Output of a DFT surrogate (not first-principles results):

When Na21Ta7SnGeS30 [No. 2] is calculated with ML-HSE06 hybrid DFT, the estimated band gap is 2.3 eV.